Machine-learning estimates.

Crystal & Space group & Case & Theory & Remark & (0/-1) level relative to the valence band maximum [eV] \\
\hline
BaGeO3 & P212121 & Ga on Ge's site & ML-HSE & further charges may be stable & 1.5 \\